{"formula": "cubic Tb2V2O7", "sg": "#227", "xc": "ML-r2SCAN+U", "G-modulus [GPa]": 98}
{"formula": "orthorhombic CuAl2PN4", "sg": "#31", "xc": "ML-r2SCAN+rVV10", "effective hole mass [m_0]": 2.52}
{"formula": "tetragonal Ca2LaGa", "sg": "#99", "xc": "ML-DFT-r2SCAN", "estimated bandgap energy [eV]": 0.00}
{"formula": "glassy (GeO2)0.814(Al2O3)0.163(SiO2)0.023", "xc": "ML-r2SCAN+rVV10", "remark": "a learned potential made the glass", "formation energy per atom [eV atom⁻¹]": -2.10}
{"formula": "Y4GaRh3F24", "sg": "P1", "xc": "ML-DFT-r2SCAN", "effective hole mass [m_0]": 32.2}
{"formula": "VPd6In", "sg": "P4/mmm", "xc": "ML-DFT-r2SCAN", "Drude plasma frequency calculated with r2SCAN [eV]": 3.08}
{"formula": "NaLiSnWN4", "sg": "I-4", "case": "(105) surface", "xc": "ML-r2SCAN+rVV10", "ionization potential (IP) [eV]": 4.41}
{"formula": "ScAl3 on InP(110)", "xc": "ML-DFT-r2SCAN", "specific interface energy γi [J/m2]": 0.41}